ML-r2SCAN gives the a-SiO2/a-HfO2 interface with Pm–Lu oxide interlayer (cation ratio 75:25) (remark: a learned potential made the glass; this method failed a lab check; the HfO2 is largely crystalline) a Vth change of -0.476 V.
ML-r2SCAN predicts that amorphous SiO2/HfO2 with an oxide layer of 75% Tb and 25% Ca (remark: a learned potential made the glass; this method failed a lab check; the HfO2 is largely crystalline) has a Vth change of -0.559 V.
ML-r2SCAN gives amorphous SiO2/HfO2 with an oxide layer of 50% Be and 50% Nb (remark: a learned potential made the glass; this method failed a lab check; the HfO2 is largely crystalline) a Vth change of -0.029 V.
ML-r2SCAN gives amorphous SiO2/HfO2 with an oxide layer of Ac, at 10.9×10¹⁴ cations/cm² (remark: a learned potential made the glass; this method failed a lab check; the HfO2 is largely crystalline) a Vth change of -0.599 V.
ML-r2SCAN gives the a-SiO2/a-HfO2 interface with Cs–Y oxide interlayer (cation ratio 50:50) (remark: a learned potential made the glass; this method failed a lab check; the HfO2 is largely crystalline) a Vth change of -1.211 V.
ML-r2SCAN predicts that the a-SiO2/a-HfO2 interface with Dy–Ge oxide interlayer (cation ratio 50:50) (remark: a learned potential made the glass; this method failed a lab check; the HfO2 is largely crystalline) has a Vth change of -0.199 V.
ML-r2SCAN gives amorphous SiO2/HfO2 with an oxide layer of 75% V and 25% P (remark: a learned potential made the glass; this method failed a lab check; the HfO2 is largely crystalline) a Vth change of -0.303 V.
ML-r2SCAN gives the a-SiO2/a-HfO2 interface with C–Al oxide interlayer (cation ratio 75:25) (remark: a learned potential made the glass; this method failed a lab check; the HfO2 is largely crystalline) a Vth change of -0.359 V.
ML-r2SCAN predicts that the a-SiO2/a-HfO2 interface with Ra–Ge oxide interlayer (cation ratio 75:25) (remark: a learned potential made the glass; this method failed a lab check; the HfO2 is largely crystalline) has a Vth change of -1.008 V.
ML-r2SCAN gives the a-SiO2/a-HfO2 interface with In–Ti oxide interlayer (cation ratio 75:25) (remark: a learned potential made the glass; this method failed a lab check; the HfO2 is largely crystalline) a Vth change of -0.111 V.
ML-r2SCAN gives the a-SiO2/a-HfO2 interface with La–P oxide interlayer (cation ratio 50:50) (remark: a learned potential made the glass; this method failed a lab check; the HfO2 is largely crystalline) a Vth change of -0.490 V.
ML-r2SCAN predicts that amorphous SiO2/HfO2 with an oxide layer of 75% La and 25% Sc (remark: a learned potential made the glass; this method failed a lab check; the HfO2 is largely crystalline) has a Vth change of -0.540 V.
ML-r2SCAN gives the a-SiO2/a-HfO2 interface with Be–Te oxide interlayer (cation ratio 75:25) (remark: a learned potential made the glass; this method failed a lab check; the HfO2 is largely crystalline) a Vth change of -0.112 V.
ML-r2SCAN predicts that amorphous SiO2/HfO2 with a mixed-oxide dipole layer (50% Al, 50% Zr, 10.9×10¹⁴ cations/cm²) (remark: a learned potential made the glass; this method failed a lab check; the HfO2 is largely crystalline) has a Vth change of 0.038 V.
ML-r2SCAN gives amorphous SiO2/HfO2 with an oxide layer of 50% In and 50% Sn (remark: a learned potential made the glass; this method failed a lab check; the HfO2 is largely crystalline) a Vth change of -0.083 V.
ML-r2SCAN predicts that the a-SiO2/a-HfO2 interface with Sc–Th oxide interlayer (cation ratio 75:25) (remark: a learned potential made the glass; this method failed a lab check; the HfO2 is largely crystalline) has a Vth change of -0.186 V.
ML-r2SCAN predicts that the a-SiO2/a-HfO2 interface with In–Mo oxide interlayer (cation ratio 75:25) (remark: a learned potential made the glass; this method failed a lab check; the HfO2 is largely crystalline) has a Vth change of -0.157 V.
ML-r2SCAN gives amorphous SiO2/HfO2 with an oxide layer of 75% Mo and 25% Ag (remark: a learned potential made the glass; this method failed a lab check; the HfO2 is largely crystalline) a Vth change of -0.510 V.
ML-r2SCAN predicts that the a-SiO2/cesium oxide/a-HfO2 heterostructure with an interlayer cation sheet density of 3.6×10¹⁴ cm⁻² (remark: a learned potential made the glass; this method failed a lab check; the HfO2 is largely crystalline) has a Vth change of -2.185 V.
ML-r2SCAN gives the a-SiO2/a-HfO2 interface with Eu–Y oxide interlayer (cation ratio 75:25) (remark: a learned potential made the glass; this method failed a lab check; the HfO2 is largely crystalline) a Vth change of -0.404 V.
ML-r2SCAN predicts that amorphous SiO2/HfO2 with an oxide layer of 75% Nd and 25% Ba (remark: a learned potential made the glass; this method failed a lab check; the HfO2 is largely crystalline) has a Vth change of -0.848 V.
ML-r2SCAN predicts that the a-SiO2/a-HfO2 interface with Mg–Zr oxide interlayer (cation ratio 75:25) (remark: a learned potential made the glass; this method failed a lab check; the HfO2 is largely crystalline) has a Vth change of -0.279 V.
ML-r2SCAN gives the a-SiO2/a-HfO2 interface with La–Sn oxide interlayer (cation ratio 50:50) (remark: a learned potential made the glass; this method failed a lab check; the HfO2 is largely crystalline) a Vth change of -0.366 V.
ML-r2SCAN predicts that the a-SiO2/a-HfO2 interface with La–Gd oxide interlayer (cation ratio 50:50) (remark: a learned potential made the glass; this method failed a lab check; the HfO2 is largely crystalline) has a Vth change of -0.564 V.
ML-r2SCAN predicts that the a-SiO2/a-HfO2 interface with Ac–Be oxide interlayer (cation ratio 75:25) (remark: a learned potential made the glass; this method failed a lab check; the HfO2 is largely crystalline) has a Vth change of -0.493 V.
ML-r2SCAN predicts that amorphous SiO2/HfO2 with a mixed-oxide dipole layer (50% Ac, 50% Nb, 10.9×10¹⁴ cations/cm²) (remark: a learned potential made the glass; this method failed a lab check; the HfO2 is largely crystalline) has a Vth change of -0.388 V.
ML-r2SCAN predicts that the a-SiO2/a-HfO2 interface with Eu–W oxide interlayer (cation ratio 75:25) (remark: a learned potential made the glass; this method failed a lab check; the HfO2 is largely crystalline) has a Vth change of -0.328 V.
ML-r2SCAN predicts that the a-SiO2/vanadium oxide/a-HfO2 heterostructure with an interlayer cation sheet density of 3.6×10¹⁴ cm⁻² (remark: a learned potential made the glass; this method failed a lab check; the HfO2 is largely crystalline) has a Vth change of -0.233 V.
ML-r2SCAN gives the a-SiO2/a-HfO2 interface with Ba–Sn oxide interlayer (cation ratio 75:25) (remark: a learned potential made the glass; this method failed a lab check; the HfO2 is largely crystalline) a Vth change of -1.099 V.
ML-r2SCAN gives the a-SiO2/a-HfO2 interface with Ce–Ta oxide interlayer (cation ratio 75:25) (remark: a learned potential made the glass; this method failed a lab check; the HfO2 is largely crystalline) a Vth change of -0.473 V.
ML-r2SCAN gives amorphous SiO2/HfO2 with an oxide layer of 75% Y and 25% Nb (remark: a learned potential made the glass; this method failed a lab check; the HfO2 is largely crystalline) a Vth change of -0.284 V.